Approximate values from a learned model for real and hypothetical materials (not first-principles results)

formula, theory, remark, density [g/cm³]
glassy 72ZnO·21HfO2·7ZrO2, ML-r²SCAN+rVV10, a learned potential made the glass, 6.62
amorphous Si56Y39Mg5 oxide, ML-r²SCAN+rVV10, a learned potential made the glass, 3.63
amorphous Y62Hf38 oxide, ML-r²SCAN+rVV10, a learned potential made the glass, 6.83
glassy 83MgO·17SiO2, ML-r²SCAN+rVV10, a learned potential made the glass, 2.92
amorphous Si66Al21Cu13 oxynitride with 32% N, ML-r²SCAN+rVV10, a learned potential made the glass, 2.96
amorphous N81P14B5 oxide, ML-r²SCAN+rVV10, a learned potential made the glass, 3.18
amorphous Sb29Mg17Te54, ML-r²SCAN+rVV10, a learned potential made the glass, 5.36
amorphous As44Ga28In28 oxide, ML-r²SCAN+rVV10, a learned potential made the glass, 5.23
melt-quenched amorphous Ti59Co16B25, ML-r2SCAN, a learned potential made the glass, 5.23
glassy Ge31Si12Se57, ML-r²SCAN+rVV10, a learned potential made the glass, 4.22
glassy 61SnO2·29.9Ga2O3·9.1ZnO, ML-r²SCAN+rVV10, a learned potential made the glass, 6.06
amorphous Fe60B22Nb7Mo11, ML-r2SCAN, a learned potential made the glass, 7.77